Estimated by a model fitted to DFT

{"formula": "diamond cubic Si", "sg": "Fd-3m", "case": "nearest-neighbour pair of the Na interstitial and a single Br atom replacing Si", "xc": "ML-predicted HSE06", "binding energy for all-neutral constituents [eV]": 0.81}
{"formula": "hafnon (HfSiO4)", "case": "Ge_Hf-Ni_i complex", "xc": "ML-HSE06", "binding energy in the neutral charge state [eV]": 1.11}
{"formula": "4H-SiC", "case": "K_Si–V_Si pair in the +1 charge state", "xc": "ML-HSE06", "long-range migration barrier [eV]": 5.14}
{"formula": "cubic Y2O3", "case": "nearest-neighbour pair of the P_O substitutional defect and an empty Y lattice site", "xc": "surrogate HSE06", "fixed-charge binding energy (q = -1) [eV]": 3.79}